Surrogate-model predictions

{"formula": "Cmcm ScGe2(001) on P-3m1 BaMg2Sb2(10-11)", "xc": "estimated r2SCAN+rVV10", "remark": "this method failed a lab check: work of separation", "work of separation [J/m²]": 0.93}
{"formula": "hexagonal C(0001)/hexagonal NbN(10-10) interface", "xc": "estimated r2SCAN+rVV10", "work of separation [J/m²]": 0.47}
{"formula": "PdGe(111)/NbPd₃(101) interface", "xc": "estimated r2SCAN+rVV10", "work of separation [J/m²]": 3.59}
{"formula": "CoB(210)/NiSb₂(010) interface", "xc": "estimated r2SCAN+rVV10", "work of separation [J/m²]": 1.88}
{"formula": "tetragonal MoO₂(101)/Zr₃AlN(001) interface", "xc": "estimated r2SCAN+rVV10", "work of separation [J/m²]": 3.25}
{"formula": "Cu(111)/MgPdF₆(0001) interface", "xc": "estimated r2SCAN+rVV10", "remark": "this method failed a lab check: work of separation", "work of separation [J/m²]": 2.47}
{"formula": "Fd-3m Lu2Ti2O7(110) on Fm-3m PbS(110)", "xc": "estimated r2SCAN+rVV10", "work of separation [J/m²]": 0.57}
{"formula": "hexagonal Co(0001)/TiSb₂(101) interface", "xc": "estimated r2SCAN+rVV10", "work of separation [J/m²]": 2.87}
{"formula": "TaN(11-20) [P-6m2]/Nb₃Sn(111) interface", "xc": "estimated r2SCAN+rVV10", "work of separation [J/m²]": 3.71}
{"formula": "HfTe₂(0001)/CaS(100) interface", "xc": "estimated r2SCAN+rVV10", "remark": "this method failed a lab check: work of separation", "work of separation [J/m²]": 0.33}
{"formula": "Im-3m Nb(110) on Cmcm BaPd(111)", "xc": "estimated r2SCAN+rVV10", "work of separation [J/m²]": 2.11}
{"formula": "CaSO₄(001)/trigonal La₂O₃(0001) interface", "xc": "estimated r2SCAN+rVV10", "work of separation [J/m²]": 0.67}
{"formula": "NbSb₂(20-1)/tetragonal HfO₂(001) interface", "xc": "estimated r2SCAN+rVV10", "remark": "this method failed a lab check: work of separation", "work of separation [J/m²]": 0.83}
{"formula": "Sc(0001) on top of MoSi-terminated Mo₃Si(001) (A15 structure)", "xc": "estimated r2SCAN+rVV10", "remark": "this method has passed no lab check, and failed one on pairs that react", "work of separation [J/m²]": 3.59}
{"formula": "P6/mmm TaB2(0001) on Pa-3 PdAs2(111)", "xc": "estimated r2SCAN+rVV10", "work of separation [J/m²]": 4.06}
{"formula": "Cd(0001) on top of KTaO₃(110) (cubic perovskite structure)", "xc": "estimated r2SCAN+rVV10", "remark": "this method failed a lab check: a work of adhesion's change between two substrates", "work of separation [J/m²]": 0.54}